Throughout this document, values are a machine-learned model's estimates of what the named functional would produce, not calculations or measurements. Some random noise has been added.

The ML-r2SCAN+rVV10 value of the relaxed separation energy per unit area for an overlayer of Ir(001) on Li2SiO3(100) (lithium metasilicate structure) with Cl impurities at 1.1e15 cm⁻² at the buried interface (remark: this method failed a lab check: a work of adhesion's change between two substrates) is 0.48 J/m².
For Mn5Si3-type Ti5Si3(10-10) coated with W(110), with Cl at an areal density of 8.6 nm^-2 at the boundary (remark: not checked against measurements), the work of adhesion (energy per area to part the interface into relaxed surfaces, leaving the impurity where the energy is lower) at the ML-r2SCAN level of theory is 0.6 J/m2.
For the La(111)-on-rock salt-type HfC(001) interface carrying 8.2e14 P atoms per square centimetre (remark: this method has passed no lab check, and failed one on pairs that react), the relaxed work of separation expected from ML-r2SCAN+rVV10 is about 1.2 J/m².
ML-r2SCAN+rVV10 | NiAl(110)/YF3(010) (β-YF3 structure) with C at 7.2 atoms per nm² between film and substrate (remark: this method failed a lab check: a work of adhesion's change between two substrates) | relaxed separation work | 0.6 J/m2
For the work of adhesion (energy per area to part the interface into relaxed surfaces, leaving the impurity where the energy is lower) of Pd(111) in contact with Hf-ended orthorhombic perovskite-type SrHfO3(101) across an interface containing Cl at a dose of 1.2e15 cm^-2 (remark: this method failed a lab check: a work of adhesion's change between two substrates), ML-r2SCAN+rVV10 yields 0.7 J/m2.
The ML-r2SCAN prediction for the relaxed adhesion energy (work per area to split the interface, minimized over which surface keeps the impurity) of the TiN(001)/NbB(010) (CrB structure) boundary decorated with O at 4.8 atoms per nm² (remark: not checked against measurements) is 0.98 J/m2.
Going by ML-r2SCAN, the relaxed separation work for an overlayer of Tl(0001) on TaN-ended TaN(11-21) (ε-TaN structure) with Mg at 1.9 atoms per nm² at the buried interface (remark: not checked against measurements) should be about 1.3 J/m2.
In the ML-r2SCAN description of an interface holding O at a dose of 4.1e14 cm^-2 between Ca(111) and Ti-ended 211 MAX-type Ti2AlC(0001) (remark: not checked against measurements), the relaxed interfacial work of separation is 2.0 J/m².
Using ML-r2SCAN, we find that the relaxed interfacial work of separation for the W(110)/Hf-ended aluminium diboride-type HfB2(0001) stack with a sheet density of 7.1e14 N atoms per cm² between the layers (remark: not checked against measurements) is 4.36 J/m2.
As for Nb(110) on NbO(110) (niobium monoxide structure) with 1.0e15 atoms/cm² of O between them (remark: not checked against measurements), the relaxed separation energy per unit area with ML-r2SCAN comes out at 2.0 J/m2.
Note on Ir(111) deposited over an amount of B equivalent to 1/4 ML on Nb2O5(110) (B-type pentoxide structure) (remark: not checked against measurements): relaxed work of separation (impurity left on the energetically preferred surface) with ML-r2SCAN is 1.46 J/m².
The ML-r2SCAN+rVV10 functional places the relaxed work of separation for Ir(111) in contact with tetragonal zirconia-type ZrO2(101) across an interface containing 2.2e14 atoms/cm² of H (remark: this method failed a lab check: a work of adhesion's change between two substrates) at 1.3 J/m².
What does ML-r2SCAN+rVV10 give for the relaxed separation energy per unit area of the NiAl(110)/VSi-ended V3Si(001) (A15 structure) boundary decorated with N at a coverage of 0.29 ML (remark: this method has passed no lab check, and failed one on pairs that react)? 2.8 J/m².
ML-r2SCAN+rVV10 predicts the work of separation for the Ni(001)-on-ZrO2(100) (polar orthorhombic hafnia structure) interface carrying 7.8 B atoms per square nanometre (remark: this method failed a lab check: a work of adhesion's change between two substrates) to be 1.77 J/m².
In the case of an interface holding 10.9 atoms of H per square nanometre between Al(001) and MoSi2(001) (molybdenum disilicide structure) (remark: this method has passed no lab check, and failed one on pairs that react), the relaxed work of separation (impurity left on the energetically preferred surface) from ML-r2SCAN+rVV10 is about 1.06 J/m².
